Estimated by a model fitted to DFT

- polar orthorhombic HfO2, Co_i in charge state +2: ML-HSE06 activation energy for migration 2.81 eV
- corundum (Al2O3), Nb occupying one Al site paired with C substituting for Al at nearest-neighbour distance: ML-HSE06 binding energy (positive if they attract) (C_Al(0) + Nb_Al(+1) → C_Al–Nb_Al(+1)) 1.65 eV